# Learned estimates of DFT results for real and hypothetical materials

We ran ML-r2SCAN+rVV10 with HSE06 band edges on the BeAl2O4(101)/RuAl(110) interface and found that its electron Schottky barrier is 4.5 eV.
When Ag(001) on LaPO4(010) (monazite structure) is calculated with ML-r2SCAN+rVV10 with HSE06 band edges, the electron Schottky barrier is 3.4 eV.